Surrogate-model predictions (not simulated directly)

## Ba2AlTaO6 in Cm
ML-r2SCAN results
m_h*: 2.1 m₀

## Cd₂SrSb₂ in Pnma, No. 62
ML-HSE06 with spin-orbit coupling where it matters, averaged at 300 K, over all directions results
average hole effective mass (HSE06): 0.27 m₀

## sodium tetrafluorobromate(III) in C2/c, No. 15
ML-r2SCAN results
m_h*: 12 m₀

## ScN₂H₅F₂ in P2₁/c, No. 14
ML-r2SCAN+rVV10 results
m_h*: 4 m₀

## Hf₈SrBa₇O₂₄ in P1̄, No. 2
ML-r2SCAN results
m_h*: 2.6 m₀

## CoTl₃Rb₄O₈ in R3̄m, No. 166
ML-r2SCAN results
m_h*: 3.2 m₀

## HgAg₂GeSSe₃ in Cm, No. 8
ML-HSE06 with spin–orbit coupling results
m_h*: 0.7 m₀

## C₁₀H₈I₂N₂O₂Pb in C2/c, No. 15
ML-r2SCAN+rVV10 results
m_h*: 2.5 m₀